Estimates for ideal, clean interfaces

- P3121 BeF2(10-11) on F-43m Li2AgSb(110): estimated r2SCAN+rVV10 ideal work of separation 1.07 J m-2
- tetragonal PbTiO₃ (100)/trigonal La₂O₂Se (011̄1): estimated r2SCAN+rVV10 ideal work of separation 1.49 J m-2